# Predictions of a model fitted to DFT for materials that may not exist

- Rb4Cu3C3 (P1): ML-r2SCAN+rVV10 formation enthalpy 0.1 eV per atom
- BaCoAs2Pd8Pt4 (I4/mmm, #139): ML-r²SCAN formation enthalpy -0.3 eV per atom
- Sn3Rh4Sr2Ge (P-4m2, #115): ML-r²SCAN formation enthalpy -0.7 eV per atom
- Mn2C3F5 (P63/mmc, #194): ML-r²SCAN formation enthalpy -1.7 eV per atom
- MoCr2Si (Ama2): ML-r²SCAN formation enthalpy -0.2 eV per atom
- TiPtEuTe5 (C2/m, #12): ML-r²SCAN formation enthalpy -0.9 eV per atom
- Ag5Al3TiSb2 (P-1, #2): ML-r²SCAN formation enthalpy -0.1 eV per atom
- AlGaBi2S2Cl8 (P21/c): ML-r2SCAN+rVV10 formation enthalpy -1.3 eV per atom
- Sr2Ca4Mn3Ga3Ge2 (Cm): ML-r²SCAN formation enthalpy -0.4 eV per atom
- BaIr3La (Im-3m, #229): ML-r²SCAN formation enthalpy -0.4 eV per atom
- BiNi2O (I-42d, #122): ML-r²SCAN formation enthalpy -0.3 eV per atom
- Ti6Hf12C4N9 (Pmma, #51): ML-r²SCAN formation enthalpy -1.5 eV per atom
- Pt9MoMg2 (P4/mmm, #123): ML-r²SCAN formation enthalpy -0.5 eV per atom
- Au2PbIr4Cr2O19 (Amm2, #38): ML-r²SCAN formation enthalpy -1.0 eV per atom
- ScBaGe6 (P-6m2, #187): ML-r²SCAN formation enthalpy -0.3 eV per atom
- SnGaCo2 (Fm-3m, #225): ML-r²SCAN formation enthalpy 0.1 eV per atom